# Neural-network predictions for materials that may not exist (not calculations)

We ran ML-r2SCAN with HSE06's shift on glassy silicon barium lanthanum hafnium oxynitride (Ba/(Si+Ba+La+Hf) = 0.18, La/(Si+Ba+La+Hf) = 0.16, Hf/(Si+Ba+La+Hf) = 0.05, N/(N+O) = 0.17) (remark: a learned potential made the glass; this method failed a lab check) and found that its predicted Tauc gap is 5.1 eV.
When glassy Al0.81Nb0.19O1.69 is calculated with ML-r2SCAN with HSE06's shift (remark: a learned potential made the glass; this method failed a lab check), the predicted Tauc gap is 4.5 eV.
When glassy Ti0.66Sr0.34O1.66 is calculated with ML-r2SCAN with HSE06's shift (remark: a learned potential made the glass; this method failed a lab check), the predicted Tauc gap is 4.4 eV.
When amorphous Ti48P33Ga19 oxide is calculated with ML-r2SCAN with HSE06's shift (remark: a learned potential made the glass; this method failed a lab check), the predicted Tauc gap is 4.3 eV.
When amorphous Sn36Sb12Ga19Se33 is calculated with ML-r2SCAN with HSE06's shift (remark: a learned potential made the glass; this method failed a lab check), the predicted Tauc gap is 0.4 eV.
When amorphous Si77Zr23 oxynitride with 5% N is calculated with ML-r2SCAN with HSE06's shift (remark: a learned potential made the glass; this method failed a lab check), the predicted Tauc gap is 5.4 eV.
When glassy La0.8Ge0.1Hf0.1O1.6 is calculated with ML-r2SCAN with HSE06's shift (remark: a learned potential made the glass; this method failed a lab check), the predicted Tauc gap is 5.1 eV.
We ran ML-r2SCAN with HSE06's shift on glassy Sb0.19Te0.64Se0.17 (remark: a learned potential made the glass; this method failed a lab check) and found that its predicted Tauc gap is 0.6 eV.
When glassy silicon zirconium oxynitride (Zr/(Si+Zr) = 0.11, N/(N+O) = 0.17) is calculated with ML-r2SCAN with HSE06's shift (remark: a learned potential made the glass; this method failed a lab check), the predicted Tauc gap is 4.8 eV.
We ran ML-r2SCAN with HSE06's shift on glassy Ba0.16S0.84 (remark: a learned potential made the glass; this method failed a lab check) and found that its predicted Tauc gap is 2.4 eV.
When glassy Al0.57K0.33La0.1O1.17 is calculated with ML-r2SCAN with HSE06's shift (remark: a learned potential made the glass; this method failed a lab check), the predicted Tauc gap is 5.3 eV.
We ran ML-r2SCAN with HSE06's shift on glassy Ti0.54W0.27Hf0.19O2.27 (remark: a learned potential made the glass; this method failed a lab check) and found that its predicted Tauc gap is 4.0 eV.
When glassy silicon aluminum oxynitride (Al/(Si+Al) = 0.38, N/(N+O) = 0.39) is calculated with ML-r2SCAN with HSE06's shift (remark: a learned potential made the glass; this method failed a lab check), the predicted Tauc gap is 5.3 eV.
We ran ML-r2SCAN with HSE06's shift on amorphous As35Se53S12 (remark: a learned potential made the glass; this method failed a lab check) and found that its predicted Tauc gap is 1.6 eV.
We ran ML-r2SCAN with HSE06's shift on amorphous Hf42Zr29La25Y4 oxide (remark: a learned potential made the glass; this method failed a lab check) and found that its predicted Tauc gap is 5.3 eV.
When glassy hafnium silicon aluminum oxynitride (Si/(Hf+Si+Al) = 0.18, Al/(Hf+Si+Al) = 0.11, N/(N+O) = 0.5) is calculated with ML-r2SCAN with HSE06's shift (remark: a learned potential made the glass; this method failed a lab check), the predicted Tauc gap is 3.5 eV.
When glassy Ge0.38Si0.19Se0.43 is calculated with ML-r2SCAN with HSE06's shift (remark: a learned potential made the glass; this method failed a lab check), the predicted Tauc gap is 1.0 eV.
When glassy Zr0.57Mg0.2Ta0.17Lu0.06O1.855 is calculated with ML-r2SCAN with HSE06's shift (remark: a learned potential made the glass; this method failed a lab check), the predicted Tauc gap is 5.0 eV.
When glassy Y0.59Zr0.3Si0.11O1.705 is calculated with ML-r2SCAN with HSE06's shift (remark: a learned potential made the glass; this method failed a lab check), the predicted Tauc gap is 5.4 eV.
When glassy Si0.51K0.33Ba0.1B0.06O1.375 is calculated with ML-r2SCAN with HSE06's shift (remark: a learned potential made the glass; this method failed a lab check), the predicted Tauc gap is 5.8 eV.
When glassy Ga0.34Te0.66 is calculated with ML-r2SCAN with HSE06's shift (remark: a learned potential made the glass; this method failed a lab check), the predicted Tauc gap is 0.9 eV.
We ran ML-r2SCAN with HSE06's shift on glassy Zr0.6Hf0.4Ox (remark: a learned potential made the glass; this method failed a lab check) and found that its predicted Tauc gap is 5.1 eV.
We ran ML-r2SCAN with HSE06's shift on non-crystalline Ta–Si–Zr–Hf–O (14 at.% Ta, 9.9 at.% Si, 5 at.% Zr, 2.2 at.% Hf and 69 at.% O) (remark: a learned potential made the glass; this method failed a lab check) and found that its predicted Tauc gap is 5.0 eV.
We ran ML-r2SCAN with HSE06's shift on amorphous Sb6As4Te90 (remark: a learned potential made the glass; this method failed a lab check) and found that its predicted Tauc gap is 0.5 eV.
We ran ML-r2SCAN with HSE06's shift on glassy Te0.8Ge0.2O2 (remark: a learned potential made the glass; this method failed a lab check) and found that its predicted Tauc gap is 3.7 eV.
We ran ML-r2SCAN with HSE06's shift on glassy La0.53Ti0.36Bi0.11O1.68 (remark: a learned potential made the glass; this method failed a lab check) and found that its predicted Tauc gap is 4.2 eV.
We ran ML-r2SCAN with HSE06's shift on glassy Al0.69Te0.31O1.655 (remark: a learned potential made the glass; this method failed a lab check) and found that its predicted Tauc gap is 4.1 eV.
We ran ML-r2SCAN with HSE06's shift on glassy gallium indium oxynitride (In/(Ga+In) = 0.4, N/(N+O) = 0.25) (remark: a learned potential made the glass; this method failed a lab check) and found that its predicted Tauc gap is 2.3 eV.
We ran ML-r2SCAN with HSE06's shift on amorphous Zn68Ir26Ca6 oxynitride with 52% N (remark: a learned potential made the glass; this method failed a lab check) and found that its predicted Tauc gap is 2.3 eV.
When glassy Hf0.37Al0.29La0.27Ti0.07O1.72 is calculated with ML-r2SCAN with HSE06's shift (remark: a learned potential made the glass; this method failed a lab check), the predicted Tauc gap is 4.7 eV.
When glassy Al0.62Bi0.27P0.11O1.61 is calculated with ML-r2SCAN with HSE06's shift (remark: a learned potential made the glass; this method failed a lab check), the predicted Tauc gap is 4.2 eV.
When amorphous Ta82Al18 oxide is calculated with ML-r2SCAN with HSE06's shift (remark: a learned potential made the glass; this method failed a lab check), the predicted Tauc gap is 4.7 eV.